ML-r²SCAN gives the intermetallic Zr4PdPt2(01-12) surface (R-3m, #166) a surface formation energy of 1.69 J m-2.